Task: estimate the ML-r²SCAN result for IrCo on amorphous HfO2 (remark: a learned potential made the glass).
Answer: work of separation with slabs frozen at the interface geometry 2.15 J/m²

Task: estimate the ML-r²SCAN result for TiTaPt2 in Cmmm.
Answer: formation energy per atom -0.81 eV atom⁻¹

Task: estimate the ML-r²SCAN+rVV10 result for a (100)-oriented inverse perovskite Ba$_3$SiO surface.
Answer: valence band maximum below the vacuum level 1.68 eV

Task: estimate the ML-r²SCAN result for a (20-21)-oriented Nb$_2$BP surface in P6$_3$/mmc, No. 194.
Answer: E$_{vac}$ − E$_F$ 4.10 eV

Task: estimate the ML-r²SCAN result for a (0001)-oriented Ba$_2$Be$_2$HfO$_6$ surface in R-3m, No. 166.
Answer: valence band maximum below the vacuum level 3.70 eV

Q: What does ML-r²SCAN+rVV10 with HSE06 band edges give for monolayer MoS2 on Y(10-10) (remark: this method failed a lab check)?
A: The Schottky barrier Φ$_n$ is 0.64 eV.

Task: estimate the ML-r²SCAN result for AlZn$_3$In$_2$P$_6$N$_{15}$ in P1, No. 1.
Answer: static ε$_r$ 11.3

Q: What does ML-r²SCAN+rVV10 give for P4$_2$/mnm SnO$_2$(100) with an I4/mmm SrGa$_4$(112) overlayer, fit 3 (remark: this method failed a lab check)?
A: The ideal work of separation (W$_{sep}$) is 1.48 J/m².